# A fitted model's guesses for known or invented materials (not simulated directly)

Compound  Space group  Case  Theory  Remark  Result
BaS2Zn  #152  -  ML-DFT-r2SCAN  -  hole mass 1.61 m_e
AlLi3O3  #123  -  ML-DFT-r2SCAN  -  formation energy -2.45 eV/atom
rhombohedral CuAlO2 (01-12)/rhombohedral BaSnF6 (11-20) stack  -  -  ML-r2SCAN+rVV10  this method failed a lab check  work of separation 0.71 J/m²
Pt(111) on ZrSi(111) (FeB structure)  -  -  ML-r2SCAN+rVV10  this method failed a lab check  work of separation 4.59 J/m²
Sb (0001)/monoclinic tungsten trioxide-structured WO3 (−101) interface  -  -  ML-r2SCAN+rVV10 with HSE06 band edges  -  electron barrier 0.15 eV
O2SbTm3  #71  (103) slab  ML-DFT-r2SCAN  -  work function 3.04 eV
hexagonal Cr2AlC (0001) on top of SiO2 (100) [I-42d]  -  -  ML-r2SCAN+rVV10 with HSE06 band edges  this method failed a lab check  electron barrier 2.94 eV
Si0.59Sr0.21Al0.2O0.86N0.55 glass  -  -  ML-DFT-r2SCAN  a learned potential made the glass  static dielectric constant 8.7
Ga2Sb6Sr5  #55  -  ML-DFT-r2SCAN  without LO-TO splitting  highest zone-center phonon frequency 208 cm-1
AlCu3Po4  #121  (102) slab  ML-DFT-r2SCAN  -  surface energy 0.33 J/m2
BeKMoO6Sc  #129  (001) slab  ML-DFT-r2SCAN  -  ionization energy 4.81 eV
KTaxNb1−xO3 (x = 0.75)–Ba0.5Ca0.5Sn0.75Ge0.25O3 heterointerface, strained to SrTiO3 (001)  -  -  an ML model of a dielectric-dependent hybrid+SOC  this method failed a lab check  electron barrier from the first layer into the second 0.23 eV
Si0.86Ti0.14O1.45N0.36 glass  -  -  ML-r2SCAN+rVV10  a learned potential made the glass  formation energy -2.54 eV/atom
Rh (001)/olivine-structured BeAl2O4 (100) interface  -  -  ML-r2SCAN+rVV10  this method failed a lab check  work of separation 1.99 J/m²
CaO10Si3Y2  #2  Ca vacancy migration, ion charge: 3, path: the easiest  ML-r2SCAN on a learned potential's paths  -  migration barrier 2.33 eV
Sc5Sn3 contact to O-terminated diamond (110)  -  -  ML-r2SCAN with HSE06 band edges  this method failed a lab check  electron barrier 3.37 eV